ML phosphorene on an IrO₂(110) electrode | ML-r²SCAN+rVV10 | rigid work of separation: 2.6 J m-2
ML TiS₃ on a Mo(110) electrode | ML-r²SCAN+rVV10 | rigid work of separation: 5.5 J m-2
ML MoSe₂ on a Hf(0001) electrode | ML-r²SCAN+rVV10 | rigid work of separation: 2.1 J m-2
ML GaS on an AuIn₂(111) electrode | ML-r²SCAN+rVV10 | rigid work of separation: 0.3 J m-2
ML phosphorene on a Ti₂CCl₂ electrode | ML-r²SCAN+rVV10 | rigid work of separation: 0.3 J m-2
ML WSi₂N₄ on a Sn(100) electrode | ML-r²SCAN+rVV10 | rigid work of separation: 0.3 J m-2
ML SnO on a Pd(111) electrode | ML-r²SCAN+rVV10 | rigid work of separation: 2.3 J m-2
ML BiOBr on an In(001) electrode | ML-r²SCAN+rVV10 | rigid work of separation: 0.3 J m-2
monolayer MoS2 on Re(10-10) | ML-r²SCAN+rVV10 | rigid work of separation: 1.9 J m-2
ML MoSSe (Se side down) on a Ru(0001) electrode | ML-r²SCAN+rVV10 | rigid work of separation: 1.4 J m-2
ML BiOCl on a CoSi₂(110) electrode | ML-r²SCAN+rVV10 | rigid work of separation: 0.3 J m-2
monolayer WS2 on NbN(100) | ML-r²SCAN+rVV10 | rigid work of separation: 1.0 J m-2
ML HfS₂ on a Ga(010) electrode | ML-r²SCAN+rVV10 | rigid work of separation: 0.6 J m-2
ML MoSi₂N₄ on a Rh(111) electrode | ML-r²SCAN+rVV10 | rigid work of separation: 0.5 J m-2
monolayer WS2 on Zr(0001) | ML-r²SCAN+rVV10 | rigid work of separation: 2.5 J m-2
ML GaTe on a NiSi₂(110) electrode | ML-r²SCAN+rVV10 | rigid work of separation: 0.3 J m-2